# Neural-network predictions for real and hypothetical materials (not first-principles results)

## AuBS (C2/c)
ML-r²SCAN results
predicted band-gap energy: 0.75 eV

## RhV₂O₅ (C2/c)
ML-r2SCAN+rVV10 results
G: 93 GPa